Estimates, from a fitted model

The tabulated ML-estimated Debye temperature of MnSn is 273 K.

The tabulated ML-estimated Debye temperature of Hg₅O₅As₆ is 173 K.